These calculated values have been blurred a little, so none is exact.

Note that the approximate r2SCAN rigid work of separation for a film of CoTl on amorphous HfO2 (remark: a learned potential made the glass) is about 0.78 J/m2.
The rigid work of separation obtained with approximate r2SCAN for a film of AgPb on amorphous Al2O3 (remark: a learned potential made the glass) is 0.30 J/m2.
The table lists the approximate r2SCAN rigid work of separation for a film of Al3Ir on amorphous Al2O3 (remark: a learned potential made the glass) as 1.5 J/m2.
We consider monolayer MoSe2 on Nb2CS2, for which the approximate r2SCAN+rVV10 unrelaxed W_sep is 0.05 J/m2.
Approximate r2SCAN+rVV10 puts the unrelaxed W_sep for the Rh (100)–1L-SnS interface (remark: the sheet didn't stay whole) at about 2.38 J/m2.
The entry for Cd3Lu on amorphous HfO2 (remark: a learned potential made the glass) records the approximate r2SCAN rigid work of separation as 1.58 J/m2.
The predicted unrelaxed W_sep for the Ir (100)–1L-SnO interface, using approximate r2SCAN+rVV10, is 2.12 J/m2.
Q: What is the approximate r2SCAN+rVV10 unrelaxed W_sep for the TaS2–1L-Bi2Se3 interface? A: about 0.1 J/m2.
We report the approximate r2SCAN+rVV10 unrelaxed W_sep for the Ti3C2Cl2–1L-SnO interface as 0.21 J/m2.
[approximate r2SCAN+rVV10] The unrelaxed W_sep for the W (110)–1L-ZrS3 interface (remark: the sheet didn't stay whole) is about 4.63 J/m2.
For a system consisting of monolayer Bi2Se3 on WSi2(110) (remark: the sheet didn't stay whole), the approximate r2SCAN+rVV10 unrelaxed W_sep is 1.3 J/m2.
Density functional theory with approximate r2SCAN puts the rigid work of separation for crystalline TaTiN2 on amorphous Al2O3 with 4.5 O/nm² between them (remark: a learned potential made the glass) at 3.94 J/m2.
[approximate r2SCAN+rVV10] The unrelaxed W_sep for the Ti (10-11)–1L-phosphorene interface (remark: the sheet didn't stay whole) is 6.44 J/m2.
Our approximate r2SCAN estimate of the rigid work of separation for a film of PbSi3 on amorphous Al2O3 (remark: a learned potential made the glass) is about 0.9 J/m2.
